Machine-learned estimates follow: all values approximate what the named method would give, and none is a calculation or measurement. Some random noise has been added.

This section concerns Zn at a site normally held by Si with a single Ga atom replacing Si as its nearest neighbour in SiGe, ordered as zinc blende (the real alloy is random), whose pair binding strength (energy by which the neutral pair lies below its separate neutral constituents) in ML-HSE06 is 0.7 eV.
If you need the work of separation for Ag(111) deposited over 5.5 C atoms per square nanometre on SrO-ended cubic perovskite-type SrTiO3(001) (remark: not checked against measurements), ML-r2SCAN gives about 1.1 J/m².
Entry for the Mo(110)-on-N-ended Ta2N(11-21) (ε-Fe2N structure) interface carrying Cl at an areal density of 6.9 nm^-2 (remark: not checked against measurements): ML-r2SCAN relaxed adhesion energy (work per area to split the interface, minimized over which surface keeps the impurity) = about 0.1 J/m².
With the ML-r2SCAN+rVV10 functional, the relaxed work of separation for the Ag(001)/Ta-ended CuAl2-type Ta2B(001) interface after the addition of 9.0 atoms of S per square nanometre (remark: this method has passed no lab check, and failed one on pairs that react) works out to about 1.08 J/m2.
When NiGe on Si(001) with N on the Si sublattice at the interface (remark: an idealized interface) is treated with ML-r2SCAN, the segregation energy (minimum dopant energy over interface sites minus its energy within the semiconductor) is -2.4 eV.
If ML-r2SCAN is used for N on a host lattice site at an interface site in the RhGe (MnP type)/Ge(001) stack (remark: an idealized interface), the resulting energy of segregation (dopant at the optimal interface site minus dopant in the semiconductor) is about -1.17 eV.
Question: For a vacancy left by a missing Sn atom as a nearest neighbour of substitutional Nb on the Sn site in SnO2 (P42/mnm), what is the pairing energy (isolated neutral defects minus neutral pair, positive if bound) in ML-HSE06? Answer: 3.4 eV.
Next is a single N interstitial in the interfacial region of AuZn/Si(110) (remark: an idealized interface), where ML-r2SCAN puts the minimum segregation energy (interface minus semiconductor interior, at the most favourable site) at about -1.40 eV.
With ML-HSE06, the stepwise interstitial binding energy for an interstitial Na atom held at a single CV defect in germanium (remark: all defects neutral) is about 2.5 eV.
Note that the ML-HSE06 pair stabilization energy (energy saved by combining two neutral defects into a neutral complex) for the nearest-neighbour pair of an extra Au atom between lattice sites and Bi on the Sn sublattice in litharge-type SnO is 0.1 eV.
For reference, the ML-r2SCAN+rVV10 relaxed adhesion energy (work per area to split the interface, minimized over which surface keeps the impurity) for Sb(0001)/Zr-ended ZrB2(0001) (aluminium diboride structure) with 1.2e15 F atoms per square centimetre between film and substrate (remark: this method has passed no lab check, and failed one on pairs that react) is 0.5 J/m².
In this work, the segregation energy (minimum dopant energy over interface sites minus its energy within the semiconductor) for Se on the Si sublattice at the Si(001) face beneath a layer of Ti2Cu3 (remark: an idealized interface) at the ML-r2SCAN level is about -2.46 eV.
ML-HSE06 | the nearest-neighbour pair of one Zn atom in an interstitial position and the S interstitial in silicon | binding energy (cost of moving the two defects far apart, all species neutral) | about 1.2 eV
In this work, the defect binding energy (pair and separate parts all uncharged, positive means bound) for the nearest-neighbour configuration of an interstitial B atom and a substitutional vanadium atom in Si at the ML-HSE06 level is 2.1 eV.
For an interface holding 0.56 ML of S between Au(001) and rutile-type IrO2(110) (remark: not checked against measurements), the ML-r2SCAN work of adhesion (energy per area to part the interface into relaxed surfaces, leaving the impurity where the energy is lower) is 0.37 J/m².
For the relaxed separation energy per unit area of the Nb(110)/SrO-ended cubic perovskite-type SrTiO3(001) interface after the addition of H at an areal density of 11.2 nm^-2 (remark: not checked against measurements), ML-r2SCAN yields about 0.3 J/m2.
With exchange and correlation described by ML-HSE06, the pair binding energy (neutral charge states, negative if unbound) for the 1NN complex of a single Hf atom replacing Zr with Ge on the Zr sublattice in ZrO2 is 0.06 eV.
